compound & functional & remark & density [g/cm³] \\
\hline
a-Te$_{0.43}$In$_{0.32}$Ga$_{0.18}$Zr$_{0.07}$O$_{1.75}$ & ML-r2SCAN+rVV10 & a learned potential made the glass & 5.78 \\
amorphous Al47Ta25Hf16Ti12 oxide & ML-r2SCAN+rVV10 & a learned potential made the glass & 5.92 \\
Ti$_{0.67}$B$_{0.19}$W$_{0.11}$Al$_{0.03}$ metallic glass & ML-r²SCAN & a learned potential made the glass & 6.18 \\
amorphous In52Zn26Sn22 oxide & ML-r2SCAN+rVV10 & a learned potential made the glass & 6.59 \\